ML-HSE06+SOC predicts that GaAs/MgS0.875Te0.125 on In0.3125Ga0.6875As(001) (remark: this method failed a lab check) has a conduction band discontinuity ΔEc (positive if higher in MgS0.875Te0.125) of 0.73 eV.
ML-r²SCAN predicts that Y3Ag5Zn6 (space group Immm) has a predicted band gap Eg of 0.00 eV.
ML-r²SCAN gives a (102)-oriented surface of Ta2Ge (space group I4/mcm) a workfunction of 4.21 eV.
ML-r²SCAN predicts that magnesium orthostannate (space group I41/a) has an average linear thermal expansion coefficient at room temperature of 6.8 10⁻⁶/K.
ML-r²SCAN predicts that amorphous Y79Ti21 oxide (remark: a learned potential made the glass) has an ε(0) of 20.1.
ML-r²SCAN+rVV10 gives BL ZrTe (remark: this method failed a lab check) a W_sep of 0.493 J/m2.
an ML model of the study of adsorption in HSE06 (starting from r²SCAN's structures) gives a (0001)-oriented surface of Al2BiSb (space group R3m) a ΔE_ads(OH) at the HSE06 level of -0.93 eV.
ML-r²SCAN+rVV10 predicts that amorphous Zr-Hf-Lu-O-N (cation ratio Zr:Hf:Lu = 38:32:30, N/(N+O) = 0.3) (remark: a learned potential made the glass) has a Young's modulus of 141 GPa.